Estimated by a model fitted to DFT

orthorhombic HfSi(001)/tetragonal CuAl<sub>2</sub>(211) interface | surrogate r²SCAN+rVV10 | work of separation 2.67 J/m²
P-3m1 HfTe2(0001) on P63/mmc MoSe2(0001) | surrogate r²SCAN+rVV10 (remark: this method failed a lab check: work of separation) | work of separation 0.3 J/m²
CuAu-type NbIr(101)/orthorhombic BaAg<sub>2</sub>(011) interface | surrogate r²SCAN+rVV10 | work of separation 2.02 J/m²
Pm-3m YPt3(100) on C2/m Al2O3(100) | surrogate r²SCAN+rVV10 (remark: this method failed a lab check: work of separation) | work of separation 0.86 J/m²
monoclinic Sr<sub>2</sub>Ru<sub>3</sub>O<sub>10</sub>(10-1)/tetragonal Ga<sub>2</sub>AsP(100) [zincblende (110)] interface | surrogate r²SCAN+rVV10 (remark: this method failed a lab check: work of separation) | work of separation 2.19 J/m²
Fm-3m YH2(111) on P-6m2 LiPd(0001) | surrogate r²SCAN+rVV10 | work of separation 2.54 J/m²
trigonal TiTe<sub>2</sub>(0001)/cubic PbS(111) interface | surrogate r²SCAN+rVV10 (remark: this method failed a lab check: work of separation) | work of separation 0.28 J/m²
hexagonal Ti(10-10)/face-centered cubic Au(111) interface | surrogate r²SCAN+rVV10 | work of separation 4.08 J/m²